Estimated by a model fitted to DFT

formula  functional  remark  work of separation [J/m^2]
film of La<sub>2</sub>BiO<sub>2</sub> (101) on NbRh<sub>3</sub> (100)  ML-predicted r²SCAN+rVV10  -  2.47
film of sodium (110) on NbGa<sub>3</sub> (101)  ML-predicted r²SCAN+rVV10  -  1.41
P21/c Co2Al9(101) on R-3m PtCoO2(01-12)  ML-predicted r²SCAN+rVV10  -  2.86
Fm-3m TaN(100) on Ibam SiS2(010)  ML-predicted r²SCAN+rVV10  this method failed a lab check: work of separation  0.51
film of Ni<sub>2</sub>In<sub>3</sub> (0001) on TiTc (110)  ML-predicted r²SCAN+rVV10  -  2.75
film of holmium (0001) on ScNi<sub>2</sub> (110)  ML-predicted r²SCAN+rVV10  -  3.55
Fd-3m C(111) on P-3m1 Ho2O2Se(0001)  ML-predicted r²SCAN+rVV10  -  1.58
film of silver indium telluride (001) on calcium bromide (010)  ML-predicted r²SCAN+rVV10  -  0.38
film of lead sulfide (111) on ferric oxide (0001)  ML-predicted r²SCAN+rVV10  -  1
film of thorium monotelluride (100) on lead sulfide (100)  ML-predicted r²SCAN+rVV10  this method failed a lab check: work of separation  2.84
film of vanadium monoboride (010) on Sr<sub>2</sub>In<sub>2</sub>O<sub>5</sub> (100)  ML-predicted r²SCAN+rVV10  this method failed a lab check: work of separation  2.97
film of ditantalum nitride (0001) on Ti<sub>3</sub>O (10-10)  ML-predicted r²SCAN+rVV10  -  4.45
R-3m SrCN2(11-20) on Pmc21 ScAlN2(110) [wurtzite (10-10)]  ML-predicted r²SCAN+rVV10  -  1.33
film of Hf<sub>3</sub>Ge<sub>2</sub> (110) on dinickel silicide (001)  ML-predicted r²SCAN+rVV10  -  4.72
film of FeAl<sub>6</sub> (100) on cobalt monosilicide (100)  ML-predicted r²SCAN+rVV10  -  2.69
Fd-3m Ge(110) on Pbam Ca2SnO4(010)  ML-predicted r²SCAN+rVV10  -  1.71
film of zirconium tritelluride (001) on Zr<sub>2</sub>Se (100)  ML-predicted r²SCAN+rVV10  -  1.13
film of La<sub>2</sub>GeI<sub>2</sub> (0001) on aluminum antimonide (111)B  ML-predicted r²SCAN+rVV10  -  0.22
I4/mmm NbGa3(001) on Pm-3m HoHg(111)  ML-predicted r²SCAN+rVV10  -  2.45
film of ceria (111) on zinc diphosphide (001)  ML-predicted r²SCAN+rVV10  -  0.91
film of ZrPtGe (100) on Co<sub>2</sub>FeSi (110)  ML-predicted r²SCAN+rVV10  -  4.42
film of iridium (110) on hexagonal niobium nitride (10-11)  ML-predicted r²SCAN+rVV10  -  5.29
film of hexagonal cobalt (0001) on calcium sulfide (100)  ML-predicted r²SCAN+rVV10  this method failed a lab check: work of separation  0.99
Im-3m Na(111) on P63/mmc Ti2GaN(0001)  ML-predicted r²SCAN+rVV10  -  1.56
film of hafnium diboride (10-11) on LuIr<sub>2</sub> (110)  ML-predicted r²SCAN+rVV10  -  4.47
film of calcium telluride (100) on cesium tellurium chloride (100)  ML-predicted r²SCAN+rVV10  -  0.17
film of YbIn (111) on PtTe (0001)  ML-predicted r²SCAN+rVV10  -  1.36
film of vanadium (100) on orthorhombic perovskite barium titanate (100)  ML-predicted r²SCAN+rVV10  this method failed a lab check: work of separation  3.2
film of GeAsSe (001) on yttrium dititanate (100)  ML-predicted r²SCAN+rVV10  -  0.32
La(001) on LaGaO3(100) (orthorhombic perovskite structure)  ML-predicted r²SCAN+rVV10  this method failed a lab check: a work of adhesion's change between two substrates  2.16
film of bismuth ruthenate (100) on niobium phosphide (001)  ML-predicted r²SCAN+rVV10  -  4.01
film of gallium arsenide (110) on zinc aluminum telluride (100)  ML-predicted r²SCAN+rVV10  -  0.28